Task: estimate the ML-r2SCAN with HSE06 band edges result for N on O's site in YNbO4 (space group C2/c) (remark: further charges may be stable).
Answer: (0/-1) thermodynamic transition level above the valence band edge 1.85 eV